Estimates, from a fitted model

Each compound, then its ML-estimated phonon thermal conductivity [W/(m K)]
AlCu0.7Te2Tl0.3 1.73
Pt0.99Rh0.01As2 19.0
CePt3B0.65Si0.35 3.54
CrTl2S2 1.35
TiSeS0.8O0.2 1.80
TmAgAs2 (space group P4/nmm) 2.60
BaSr3GaCu2As5 1.76
TlInO2 3.75
La5Ga4Cd4 2.15
LiCoAs 5.1
I3Pb2Se1.5S0.5 0.385
MoCoAs 6.2
Si2FeTb 5.7
EuSiTe3 0.88
Eu2MnSb2 1.39
Na3Sr3Fe2P5 1.89
SrGe3As3 1.95
HfGaAu 8.2
CaY2Zn2P4 2.51
AgHgInTe3 0.58
BaCuSb (space group P63/mmc) 2.64
RuGe0.12Sb2Te0.88 1.29
silver arsenide 0.64
ErNiP 6.4